iridium trifluoride (R-3c, #167), Cs at an interstitial site by ML-HSE06 (remark: further charges may be stable) => (+/0) donor level above the valence band 1.80 eV
ordered Mg0.75Zn0.25O (Pmmm, #47), Cl at the O position by ML-r²SCAN with HSE06 band edges (remark: further charges may be stable) => (+/0) donor level above the valence band 4.89 eV
MoSe2 (P63/mmc), F on Se's site by ML-HSE06 (remark: further charges may be stable) => (+/0) donor level above the valence band 0.61 eV
Cu2SiSe3 (Cc, #9), Mg at the Cu position by ML-HSE06 (remark: further charges may be stable) => (+/0) donor level above the valence band 1.36 eV
ordered MgSn0.5Ge0.5N2 (Pmn2_1, #31), O at the N position by ML-r²SCAN with HSE06 band edges (remark: further charges may be stable) => (+/0) donor level above the valence band 2.69 eV
barium zirconium borate (P2_1/m, #11), Cl at the O position by ML-r²SCAN with HSE06 band edges (remark: further charges may be stable) => (+/0) donor level above the valence band 4.61 eV
beta-ytterbium disilicate, Yb-on-Si antisite by ML-HSE06 (remark: further charges may be stable) => (+/0) donor level above the valence band 0.76 eV
GeS2 (P21/c), S on Ge's site by ML-HSE06 (remark: further charges may be stable) => (+/0) donor level above the valence band 1.20 eV
potassium sulfide (P6_3mc, #186), K interstitial by ML-r²SCAN+rVV10 with HSE06 band edges (remark: further charges may be stable) => (+/0) donor level above the valence band 3.17 eV
Al10In28GaN39 (I-4, #82), C at the N position by ML-r²SCAN with HSE06 band edges (remark: further charges may be stable) => (+/0) donor level above the valence band 0.46 eV
Ti3O3N2 (Cmcm), S on N's site by ML-HSE06 (remark: further charges may be stable) => (+/0) donor level above the valence band 2.83 eV
barium nickelate (P6_3/mmc, #194), Y at the Ba position by ML-r²SCAN with HSE06 band edges (remark: further charges may be stable) => (+/0) donor level above the valence band 2.30 eV
lanthanum zirconate (C2/m, #12), Ca at the La position by ML-r²SCAN with HSE06 band edges (remark: further charges may be stable) => (+/0) donor level above the valence band 0.69 eV
alpha-pentalithium aluminate, Cl at the O position by ML-HSE06 (remark: further charges may be stable) => (+/0) donor level above the valence band 5.82 eV
Sr2MgBiSb (Cmc21), Fe on Mg's site by ML-r²SCAN+rVV10 with HSE06 band edges (remark: further charges may be stable) => (+/0) donor level above the valence band 0.14 eV
Li5ClO6 (P4/mmm), interstitial Li by ML-r²SCAN with HSE06 band edges (remark: further charges may be stable) => (+/0) donor level above the valence band 3.09 eV
MnInAlS4 (I-4, #82), S-on-Al antisite by ML-HSE06 (remark: further charges may be stable) => (+/0) donor level above the valence band 1.09 eV
Mg2Ta2O7 (P2_1/c, #14), Ti at the Ta position by ML-HSE06 (remark: further charges may be stable) => (+/0) donor level above the valence band 0.77 eV
RbHfS2Cl (P21/m), Cl vacancy by ML-r²SCAN with HSE06 band edges (remark: further charges may be stable) => (+/0) donor level above the valence band 2.52 eV
magnesium selenide (P6_3mc, #186), vanadium at the Mg position by ML-r²SCAN+rVV10 with HSE06 band edges (remark: further charges may be stable) => (+/0) donor level above the valence band 1.93 eV
V2Te2O9 (P21/c), Cl on O's site by ML-r²SCAN with HSE06 band edges (remark: further charges may be stable) => (+/0) donor level above the valence band 2.15 eV
Bi2Si4O11 (P1, #1), I at the O position by ML-HSE06 (remark: further charges may be stable) => (+/0) donor level above the valence band 3.70 eV
Zn3(SbO4)2 (P2_1/c, #14), Cl at the O position by ML-HSE06 (remark: further charges may be stable) => (+/0) donor level above the valence band 3.04 eV
Rb8Li8Mg7CoO16 (Cm, #8), Co interstitial by ML-r²SCAN with HSE06 band edges (remark: further charges may be stable) => (+/0) donor level above the valence band 2.77 eV